Approximate values from a learned model for possibly hypothetical materials (not first-principles results)

We ran ML-r2SCAN+rVV10 on Cu3Au(111) on Y2SiO5(001) (X2 oxyorthosilicate structure) (remark: this method failed a lab check) and found that its ideal work of separation (W$_{sep}$) is 0.91 J/m2.

When In(101) in contact with FeB-structured ZrSi(210) is calculated with ML-r2SCAN+rVV10 (remark: this method failed a lab check), the ideal work of separation (W$_{sep}$) is 1.63 J/m2.

We ran ML-r2SCAN+rVV10 on Cu(111) on Li3PO4(010) (lithiophosphate structure) (remark: this method failed a lab check) and found that its ideal work of separation (W$_{sep}$) is 0.58 J/m2.

When Cd(0001) in contact with delafossite-structured PtCoO$_2$(11$\bar{2}$0) is calculated with ML-r2SCAN+rVV10 (remark: this method failed a lab check), the ideal work of separation (W$_{sep}$) is 1.66 J/m2.

When Na(110) on Ti-ended Ti2SC(0001) (211 MAX structure) is calculated with ML-r2SCAN+rVV10 (remark: this method failed a lab check), the ideal work of separation (W$_{sep}$) is 1.47 J/m2.

When Ag(111) in contact with molybdite-structured MoO$_3$(100) is calculated with ML-r2SCAN+rVV10 (remark: this method failed a lab check), the ideal work of separation (W$_{sep}$) is 0.71 J/m2.

We ran ML-r2SCAN+rVV10 on Cu3Au(111) on Zr-ended SrZrO3(010) (orthorhombic perovskite structure) (remark: this method failed a lab check) and found that its ideal work of separation (W$_{sep}$) is 1.11 J/m2.

When Pd(111) on MgB-ended MgB2(10−14) (aluminium diboride structure) is calculated with ML-r2SCAN+rVV10 (remark: this method failed a lab check), the ideal work of separation (W$_{sep}$) is 3.59 J/m2.

We ran ML-r2SCAN+rVV10 on Fe(110) on IrO2(100) (rutile structure) (remark: this method failed a lab check) and found that its ideal work of separation (W$_{sep}$) is 4.12 J/m2.

We ran ML-r2SCAN+rVV10 on Cu$_3$Au(111) in contact with rock salt-structured NbC(001) (remark: this method failed a lab check) and found that its ideal work of separation (W$_{sep}$) is 2.16 J/m2.

We ran ML-r2SCAN+rVV10 on AgMg(110) in contact with lithium niobate-structured LiTaO$_3$(11$\bar{2}$0) (remark: this method failed a lab check) and found that its ideal work of separation (W$_{sep}$) is 1.21 J/m2.

We ran ML-r2SCAN+rVV10 on Cu(111) on LaInO3(100) (orthorhombic perovskite structure) (remark: this method failed a lab check) and found that its ideal work of separation (W$_{sep}$) is 1.37 J/m2.

We ran ML-r2SCAN+rVV10 on Nb(110) in contact with Mo-ended rhombohedral MoB2-structured MoB$_2$(0001) (remark: this method failed a lab check) and found that its ideal work of separation (W$_{sep}$) is 5.12 J/m2.

We ran ML-r2SCAN+rVV10 on Pb(111) in contact with CuAl2-structured Mo$_2$B(101) (remark: this method failed a lab check) and found that its ideal work of separation (W$_{sep}$) is 2.36 J/m2.

When K(110) in contact with antifluorite-structured Li$_2$O(111) is calculated with ML-r2SCAN+rVV10 (remark: this method failed a lab check), the ideal work of separation (W$_{sep}$) is 0.19 J/m2.

When Cu(111) on AlF3(11−20) (rhombohedral trifluoride structure) is calculated with ML-r2SCAN+rVV10 (remark: this method failed a lab check), the ideal work of separation (W$_{sep}$) is 0.28 J/m2.